Crystal & Space group & Case & Functional & Remark & Result \\
\hline
monoclinic BiCa$_{2}$F & P2$_{1}$/c & Sr at the Ca position (SrCa) & ML-HSE06 & further charges may be stable & transition level above valence band (+1/0) 0.0 eV \\
amorphous Al$_{0.72}$Y$_{0.28}$O$_{1.5}$ & - & - & ML-r²SCAN with HSE06's shift & a learned potential made the glass; this method failed a lab check & estimated Tauc gap 5.8 eV \\
amorphous silicon strontium oxynitride (Sr/(Si+Sr) = 0.23, N/(N+O) = 0.12) & - & - & ML-r²SCAN+rVV10 & a learned potential made the glass & formation energy -2.8 eV/atom \\
Ba2GaNbO6 & I4/m & - & ML-r²SCAN+U & without LO-TO splitting & top optical phonon 791 cm-1 \\
In0.9375Al0.0625As/AlAs0.5625P0.1875Sb0.25 on GaSb(001) & - & - & ML-HSE06 with spin–orbit coupling & this method failed a lab check & hole barrier from the first layer into the second 0.0 eV \\
amorphous Sn$_{0.05}$Ge$_{0.27}$Si$_{0.68}$ & - & - & ML-r²SCAN with HSE06's shift & a learned potential made the glass; this method failed a lab check & estimated Tauc gap 1.0 eV \\
amorphous Hf79Y13Zr8 oxide & - & - & ML-r²SCAN & a learned potential made the glass & static dielectric constant 20 \\
hexagonal Ga & P6$_{3}$/mmc & dilute limit of Mn doping & ML-r²SCAN & - & heat of solution from its element -0.1 eV \\
CsAg & P213 & - & ML-r²SCAN+rVV10 & - & shear modulus 3.8 GPa \\
monoclinic Cs$_{7}$Sb$_{4}$O$_{2}$F$_{23}$ & C2 & - & ML-r²SCAN & - & electronic permittivity by r2SCAN 2.1 \\
ErBi$_{2}$O$_{4}$Cl & P4/mmm & F on the O site & ML-r²SCAN with HSE06 band edges & further charges may be stable; 4f levels left out & transition level above valence band (+1/0) 2.4 eV \\
tetragonal Sn$_{2}$Mg$_{3}$PdY$_{3}$ & P4/mbm & - & ML-r²SCAN & - & estimated band gap 0.0 eV \\